Estimates for ideal, clean interfaces

At the surrogate r²SCAN+rVV10 level, I4/m Nb5Se4(100) grown on R-3c Al2O3(01-12) (remark: this method failed a lab check: work of separation) shows a work per unit area to separate the interface into two free surfaces of 0.4 J/m².
At the surrogate r²SCAN+rVV10 level, Im-3m Ta(110) grown on I4/mmm OsAl2(101) (remark: this method failed a lab check: work of separation) shows a work per unit area to separate the interface into two free surfaces of 4 J/m².
According to surrogate r²SCAN+rVV10, P42/mnm RuO2(101) grown on Fd-3m LiGa(111) has a work per unit area to separate the interface into two free surfaces of 2 J/m².
At the surrogate r²SCAN+rVV10 level, Fe(110) on Y2SiO5(−111) (X2 oxyorthosilicate structure) (remark: this method failed a lab check: a work of adhesion's change between two substrates) shows a reversible work per unit area to separate the interface into two free surfaces of 1.4 J/m².
According to surrogate r²SCAN+rVV10, Fm-3m Cu(100) grown on R-3m Ba2PCl(10-14) (remark: this method failed a lab check: work of separation) has a work per unit area to separate the interface into two free surfaces of 1.3 J/m².
According to surrogate r²SCAN+rVV10, I23 Bi12SiO20(100) on P21/m TiS3(001) has a work per unit area to separate the interface into two free surfaces of 0.3 J/m².
According to surrogate r²SCAN+rVV10, Fm-3m NdSe(100) grown on Fm-3m CaO(100) (remark: this method failed a lab check: work of separation) has a work per unit area to separate the interface into two free surfaces of 0.6 J/m².
According to surrogate r²SCAN+rVV10, R-3c LaCuO3(11-20) on R-3m SrCN2(01-12) (remark: this method failed a lab check: work of separation) has a work per unit area to separate the interface into two free surfaces of 1.1 J/m².
According to surrogate r²SCAN+rVV10, the MoO3(100)–Fe(110) interface (remark: this method failed a lab check: a work of adhesion's change between two substrates) has a reversible work per unit area to separate the interface into two free surfaces of 1.7 J/m².
At the surrogate r²SCAN+rVV10 level, P-3m1 SrMg2Bi2(10-11) grown on Pnma CaH2(011) shows a work per unit area to separate the interface into two free surfaces of 1 J/m².
According to surrogate r²SCAN+rVV10, F-43m InAs(110) grown on C2/c SrSiO3(100) has a work per unit area to separate the interface into two free surfaces of 0.7 J/m².
At the surrogate r²SCAN+rVV10 level, P4/mmm FeNi(001) grown on Pm-3m BaNbO3(110) shows a work per unit area to separate the interface into two free surfaces of 2 J/m².
At the surrogate r²SCAN+rVV10 level, Pa-3 CuS2(110) grown on R32 Ni3Se2(01-12) shows a work per unit area to separate the interface into two free surfaces of 1.5 J/m².
At the surrogate r²SCAN+rVV10 level, Pbam Y4C5(010) grown on P6/mmm LaGa2(0001) shows a work per unit area to separate the interface into two free surfaces of 2.6 J/m².
At the surrogate r²SCAN+rVV10 level, Fm-3m NiSi2(111) grown on F-43m BeSe(110) (remark: this method failed a lab check: work of separation) shows a work per unit area to separate the interface into two free surfaces of 0.5 J/m².
According to surrogate r²SCAN+rVV10, Cmce Ga(111) grown on Fm-3m Rh(100) has a work per unit area to separate the interface into two free surfaces of 4.5 J/m².
At the surrogate r²SCAN+rVV10 level, Im-3m Fe(110) grown on Fm-3m Th(111) shows a work per unit area to separate the interface into two free surfaces of 3.8 J/m².
According to surrogate r²SCAN+rVV10, C2/m Ta2Te3(20-1) grown on Fm-3m KI(110) (remark: this method failed a lab check: work of separation) has a work per unit area to separate the interface into two free surfaces of 0.2 J/m².
At the surrogate r²SCAN+rVV10 level, P42/mnm RuO2(100) grown on Pm-3m Ni3Ge(100) shows a work per unit area to separate the interface into two free surfaces of 2.9 J/m².
At the surrogate r²SCAN+rVV10 level, Im-3m Cs(110) on Pnma SrIn2O4(001) (remark: this method failed a lab check: work of separation) shows a work per unit area to separate the interface into two free surfaces of 0.7 J/m².
According to surrogate r²SCAN+rVV10, Fm-3m Ir(100) grown on Pnma ThS2(100) (remark: this method failed a lab check: work of separation) has a work per unit area to separate the interface into two free surfaces of 2.4 J/m².
According to surrogate r²SCAN+rVV10, the C-ended Ti3AlC(111)–Mg(0001) interface (remark: this method has passed no lab check, and failed one on pairs that react) has a reversible work per unit area to separate the interface into two free surfaces of 2.5 J/m².
At the surrogate r²SCAN+rVV10 level, Pm-3m RbCaF3(100) grown on Fm-3m PbSe(100) shows a work per unit area to separate the interface into two free surfaces of 0.6 J/m².
According to surrogate r²SCAN+rVV10, P42/ncm AuBr(001) grown on F-43m InAs(100) has a work per unit area to separate the interface into two free surfaces of 0.4 J/m².